Predictions of a model fitted to DFT for materials that may not exist (not calculations):

[ML-r2SCAN+rVV10 with HSE06 band edges] AuSn(10-10)/ZnP2(001) stack (remark: this method failed a lab check): Ec − EF at the interface = 1.04 eV
[ML-r2SCAN+rVV10 with HSE06 band edges] Fm-3m Ag(100) on Fd-3m Ag2MoO4(110) (remark: this method failed a lab check): Ec − EF at the interface = 1.70 eV
[ML-r2SCAN+rVV10 with HSE06 band edges] I4/mcm Fe2B(101) on P-3m1 MgBe2N2(10-11) (remark: this method failed a lab check): Ec − EF at the interface = 3.42 eV
[ML-r2SCAN+rVV10 with HSE06 band edges] Ta(100)/rhombohedral CuAlO2(01-12) stack (remark: this method failed a lab check): Ec − EF at the interface = 1.26 eV
[ML-r2SCAN+rVV10 with HSE06 band edges] TiN(100)/PrBr3(10-10) stack (remark: this method failed a lab check; 4f levels left out): Ec − EF at the interface = 0.35 eV
[ML-r2SCAN+rVV10 with HSE06 band edges] Pm-3m LaZn(110) on R-3c GaF3(10-14) (remark: this method failed a lab check): Ec − EF at the interface = 0.78 eV
[ML-r2SCAN+rVV10 with HSE06 band edges] MgAu(111)/CaGa4O7(110) stack (remark: this method failed a lab check): Ec − EF at the interface = 0.46 eV
[ML-r2SCAN+rVV10 with HSE06 band edges] Y2BiO2(001)/Tb2O2Te(102) stack (remark: this method failed a lab check; 4f levels left out): Ec − EF at the interface = 0.19 eV
[ML-r2SCAN+rVV10 with HSE06 band edges] I41md NbP(001) on P63/mmc MoTe2(0001) (remark: this method failed a lab check): Ec − EF at the interface = 0.40 eV
[ML-r2SCAN+rVV10 with HSE06 band edges] Fm-3m Cu(110) on I222 Ag2BaSnS4(100) (remark: this method failed a lab check): Ec − EF at the interface = 1.01 eV
[ML-r2SCAN+rVV10 with HSE06 band edges] ScRh3(110)/Sb2Se3(100) stack (remark: this method failed a lab check): Ec − EF at the interface = 0.65 eV
[ML-r2SCAN+rVV10 with HSE06 band edges] NiAs(10-11)/SrBi2Ta2O9(100) stack (remark: this method failed a lab check): Ec − EF at the interface = 0.75 eV